A fitted model's guesses for real and hypothetical materials (not simulated directly)

Calculations on the zirconium silicate (100) (I4$_1$/amd)/KPrS$_2$ (0001) (R$\bar{3}$m) heterointerface with ML-r²SCAN+rVV10 with HSE06 band edges (remark: 4f levels left out) yield a valence band discontinuity ΔE$_v$ (positive if higher in ZrSiO$_4$) of -5.4 eV. Calculations on the RuAl$_2$ (001) (Fddd)/Bi$_2$TeO$_6$ (010) (Cmce) heterointerface, fit 2 with ML-r²SCAN+rVV10 with HSE06 band edges yield a valence band discontinuity ΔE$_v$ (positive if higher in RuAl$_2$) of 2.8 eV. With ML-r²SCAN+rVV10 with HSE06 band edges, we obtain for F-43m TmNiSb(110) on Pm-3m KMgF3(100) (remark: 4f levels left out) a valence band discontinuity ΔE$_v$ (positive if higher in TmNiSb) of 6.8 eV. Calculations on the strontium indate (100) (Pnma)/CdZnTe$_2$ (001) (P$\bar{4}$m2) [zincblende (100)] heterointerface with ML-r²SCAN+rVV10 with HSE06 band edges yield a valence band discontinuity ΔE$_v$ (positive if higher in SrIn$_2$O$_4$) of -2.4 eV. Calculations on the indium nitride (10$\bar{1}$0) (P6$_3$mc)/dysprosium chloride (021) (Cmcm) heterointerface with ML-r²SCAN+rVV10 with HSE06 band edges (remark: 4f levels left out) yield a valence band discontinuity ΔE$_v$ (positive if higher in InN) of 1.9 eV. With ML-r²SCAN+rVV10 with HSE06 band edges, we obtain for the germanium telluride (100) (Fm$\bar{3}$m)/SrIn$_2$P$_2$ (0001) (P6$_3$/mmc) heterointerface a valence band discontinuity ΔE$_v$ (positive if higher in GeTe) of 0.2 eV. With ML-r²SCAN+rVV10 with HSE06 band edges, we obtain for the silica (110) (I$\bar{4}$2d)/lanthanum ferrite (110) (Pnma) heterointerface a valence band discontinuity ΔE$_v$ (positive if higher in SiO$_2$) of -2.5 eV. Calculations on Pmc21 ScAlN2(100) [wurtzite (11-20)] on Fddd InOF(100) with ML-r²SCAN+rVV10 with HSE06 band edges yield a valence band discontinuity ΔE$_v$ (positive if higher in ScAlN$_2$) of 2.2 eV. With ML-r²SCAN+rVV10 with HSE06 band edges, we obtain for the SmSF (001) (P4/nmm)/zinc aluminate (100) (Fd$\bar{3}$m) heterointerface (remark: 4f levels left out) a valence band discontinuity ΔE$_v$ (positive if higher in SmSF) of 1.6 eV. Calculations on the strontium zirconate (100) (Pm$\bar{3}$m)/zirconia (111) (Fm$\bar{3}$m) heterointerface with ML-r²SCAN+rVV10 with HSE06 band edges yield a valence band discontinuity ΔE$_v$ (positive if higher in SrZrO$_3$) of 0.5 eV. Calculations on the cesium hydride (100) (Fm$\bar{3}$m)/potassium tetrachloropalladate(II) (001) (P4/mmm) heterointerface with ML-r²SCAN+rVV10 with HSE06 band edges yield a valence band discontinuity ΔE$_v$ (positive if higher in CsH) of 2.0 eV. With ML-r²SCAN+rVV10 with HSE06 band edges, we obtain for the CaZn$_2$As$_2$ (10$\bar{1}$1) (P$\bar{3}$m1)/potassium hexachloropalladate(IV) (110) (Fm$\bar{3}$m) heterointerface a valence band discontinuity ΔE$_v$ (positive if higher in CaZn$_2$As$_2$) of 2.1 eV. Calculations on I-4 ZnGa2Se4(100) on Pnma LaBO3(011) with ML-r²SCAN+rVV10 with HSE06 band edges yield a valence band discontinuity ΔE$_v$ (positive if higher in ZnGa$_2$Se$_4$) of -0.8 eV. With ML-r²SCAN+rVV10 with HSE06 band edges, we obtain for F-43m BeTe(110) on R-3m B(11-20) a valence band discontinuity ΔE$_v$ (positive if higher in BeTe) of -1.0 eV. With ML-r²SCAN+rVV10 with HSE06 band edges, we obtain for the magnesium germanium nitride (100) (Pna2$_1$)/Zn$_2$PN$_3$ (100) (Cmc2$_1$) heterointerface a valence band discontinuity ΔE$_v$ (positive if higher in MgGeN$_2$) of -0.1 eV. With ML-r²SCAN+rVV10 with HSE06 band edges, we obtain for the zinc chromite (111) (Fd$\bar{3}$m)/BaB$_2$Se$_6$ (001) (Cmce) heterointerface a valence band discontinuity ΔE$_v$ (positive if higher in ZnCr$_2$O$_4$) of -0.7 eV. Calculations on the HgCdTe$_2$ (100) (P$\bar{4}$m2) [zincblende (110)]/silica (100) (I$\bar{4}$2d) heterointerface with ML-r²SCAN+rVV10 with HSE06 band edges yield a valence band discontinuity ΔE$_v$ (positive if higher in HgCdTe$_2$) of 4.0 eV. Calculations on the germanium selenide (100) (Pnma)/selenium dioxide (100) (P4$_2$/mbc) heterointerface with ML-r²SCAN+rVV10 with HSE06 band edges yield a valence band discontinuity ΔE$_v$ (positive if higher in GeSe) of 4.1 eV. With ML-r²SCAN+rVV10 with HSE06 band edges, we obtain for the dicalcium silicide (100) (Pnma)/OsAl$_2$ (101) (I4/mmm) heterointerface a valence band discontinuity ΔE$_v$ (positive if higher in Ca$_2$Si) of -0.2 eV. With ML-r²SCAN+rVV10 with HSE06 band edges, we obtain for the RbTmS$_2$ (10$\bar{1}$4) (R$\bar{3}$m)/scandium oxide (100) (Ia$\bar{3}$) heterointerface (remark: 4f levels left out) a valence band discontinuity ΔE$_v$ (positive if higher in RbTmS$_2$) of 1.9 eV. Calculations on the zinc telluride (110) (F$\bar{4}$3m)/indium phosphide (100) (F$\bar{4}$3m) heterointerface with ML-r²SCAN+rVV10 with HSE06 band edges yield a valence band discontinuity ΔE$_v$ (positive if higher in ZnTe) of 0.3 eV. Calculations on the strontium pyroniobate (010) (Cmc2$_1$)/Ba$_3$P$_4$ (110) (Fdd2) heterointerface with ML-r²SCAN+rVV10 with HSE06 band edges yield a valence band discontinuity ΔE$_v$ (positive if higher in Sr$_2$Nb$_2$O$_7$) of -3.5 eV. Calculations on the rubidium hydride (100) (Fm$\bar{3}$m)/Ca$_3$BN$_3$ (100) (P4/mmm) heterointerface with ML-r²SCAN+rVV10 with HSE06 band edges yield a valence band discontinuity ΔE$_v$ (positive if higher in RbH) of -2.6 eV. With ML-r²SCAN+rVV10 with HSE06 band edges, we obtain for the Ca$_3$Ti$_2$O$_7$ (100) (Cmc2$_1$)/silica (001) (I$\bar{4}$2d) heterointerface a valence band discontinuity ΔE$_v$ (positive if higher in Ca$_3$Ti$_2$O$_7$) of 2.0 eV. Calculations on the zinc antimonate (101) (P4$_2$/mnm)/hafnium triselenide (001) (P2$_1$/m) heterointerface with ML-r²SCAN+rVV10 with HSE06 band edges yield a valence band discontinuity ΔE$_v$ (positive if higher in ZnSb$_2$O$_6$) of -2.5 eV. With ML-r²SCAN+rVV10 with HSE06 band edges, we obtain for R-3m RbSmS2(0001) on R-3m NaErS2(0001) (remark: 4f levels left out) a valence band discontinuity ΔE$_v$ (positive if higher in RbSmS$_2$) of -0.1 eV. Calculations on the potassium iodide (110) (Fm$\bar{3}$m)/CoSnP$_2$ (110) (I$\bar{4}$2d) heterointerface with ML-r²SCAN+rVV10 with HSE06 band edges yield a valence band discontinuity ΔE$_v$ (positive if higher in KI) of -1.8 eV. With ML-r²SCAN+rVV10 with HSE06 band edges, we obtain for the calcium oxide (100) (Fm$\bar{3}$m)/ScAl$_3$C$_3$ (10$\bar{1}$0) (P6$_3$/mmc) heterointerface a valence band discontinuity ΔE$_v$ (positive if higher in CaO) of -3.0 eV. Calculations on the KHoS$_2$ (0001) (R$\bar{3}$m)/calcium chromate (100) (I4$_1$/amd) heterointerface with ML-r²SCAN+rVV10 with HSE06 band edges (remark: 4f levels left out) yield a valence band discontinuity ΔE$_v$ (positive if higher in KHoS$_2$) of 3.1 eV. Calculations on the silica (10$\bar{1}$0) (P3$_2$21)/silicon carbide (110) (F$\bar{4}$3m) heterointerface with ML-r²SCAN+rVV10 with HSE06 band edges yield a valence band discontinuity ΔE$_v$ (positive if higher in SiO$_2$) of -2.8 eV. With ML-r²SCAN+rVV10 with HSE06 band edges, we obtain for the lead titanate (100) (Pm$\bar{3}$m)/silicon disulfide (010) (Ibam) heterointerface a valence band discontinuity ΔE$_v$ (positive if higher in PbTiO$_3$) of 1.4 eV. Calculations on the thorium oxyselenide (001) (P4/nmm)/Bi$_2$Al$_4$O$_9$ (010) (Pbam) heterointerface, fit 2 with ML-r²SCAN+rVV10 with HSE06 band edges yield a valence band discontinuity ΔE$_v$ (positive if higher in ThOSe) of 0.5 eV.